| Formula | Space group | System | Functional | Remark | Result |
|---|---|---|---|---|---|
| Ga2SnTe | I-42d | Mg on Ga's site | ML-r2SCAN+rVV10 with HSE06 band edges | further charges may be stable | transition level above valence band (0/-1) 0.0 eV |
| YCoAl₄ | Pmma | (101) surface | ML-r2SCAN | - | work function 3.8 eV |
| amorphous Sb47Ge21Se32 | - | - | ML-r2SCAN with HSE06's shift | a learned potential made the glass; this method failed a lab check | predicted Tauc gap 0.4 eV |
| CsTe₄Se₂ | P1 | - | ML-r2SCAN and r2SCAN+rVV10 | - | static permittivity 19 |
| Li₂MgBr₄ | Cmmm | Al-on-Mg substitution, in the growth that favours it most | ML-r2SCAN with HSE06 band edges | further charges may be stable | formation energy with Fermi level in mid gap 0.2 eV |
| La₃CuGe₃ | Imm2 | - | ML-r2SCAN | - | shear modulus 39 GPa |
| Rb₄Sn₂Br₃Cl₉ | Pbcn | - | ML-r2SCAN | - | mean lattice thermal conductivity with one isotope of each element at 300 K by the Boltzmann equation in r2SCAN 0.3 W/(m K) |
| Na4CoAuO5 | Cmcm | Hf on Co's site | ML-r2SCAN with HSE06 band edges | further charges may be stable | transition level above valence band (+1/0) 2.2 eV |
| PbYInCl₆ | P-31c | - | ML-r2SCAN and r2SCAN+rVV10 | - | static permittivity 14 |
| Mn₃Zn₅Sn₂W₃ | R3m | - | ML-r2SCAN | - | bulk modulus 125 GPa |
| amorphous Ti54W39Al7 oxide | - | - | ML-r2SCAN with HSE06's shift | a learned potential made the glass; this method failed a lab check | predicted Tauc gap 4.0 eV |
| amorphous Mg₁₉As₃₄Se₄₇ (at.%) | - | - | ML-r2SCAN with HSE06's shift | a learned potential made the glass; this method failed a lab check | predicted Tauc gap 1.8 eV |
| AgIn₂SbTe₂ | I-4m2 | - | ML-HSE06 | - | predicted band gap 0.4 eV |
| K2TlLaF8 | P2/m | La vacancy | ML-r2SCAN with HSE06 band edges | further charges may be stable | transition level above valence band (0/-1) 2.1 eV |
| C₂₄H₁₈Cu₂I₂N₄O₃ | C2 | - | ML-r2SCAN+rVV10 | - | hole mass 7 m_e |
| film of NiAl(110) on rutile-structured TiO₂(110) | - | - | ML-r2SCAN+rVV10 | this method failed a lab check | work of separation 1.2 J/m² |
| amorphous Ge₃₈Si₂₅Se₃₇ (at.%) | - | - | ML-r2SCAN with HSE06's shift | a learned potential made the glass; this method failed a lab check | predicted Tauc gap 1.0 eV |
| film of W(110) on LaScO₃(100) | - | - | ML-r2SCAN+rVV10 with HSE06 band edges | - | electron barrier 1.7 eV |
| Ga₃Co₃BiPtO₁₁ | I4/mmm | - | ML-r2SCAN+U | - | hole mass 4 m_e |
| Bi₂Ni₅Se₈ | I4/mmm | (001) surface | ML-r2SCAN | - | surface energy 0.2 J/m² |
| SrAg₃Ge₂Pd₄ | Imm2 | - | ML-r2SCAN+rVV10 | - | shear modulus 28 GPa |
| film of CuPd(110) on KMgF₃(110) | - | - | ML-r2SCAN+rVV10 with HSE06 band edges | - | electron barrier 3.9 eV |
| YCuOSe | P4/nmm | Sb-on-Se substitution, in the growth that favours it most | ML-r2SCAN with HSE06 band edges | further charges may be stable | formation energy with Fermi level in mid gap 1.8 eV |
| Pm-3m ZrIr3(111) on P63/mmc Ru(10-11), fit 4 | - | - | ML-r2SCAN+rVV10 | this method failed a lab check | work of separation 5.9 J/m² |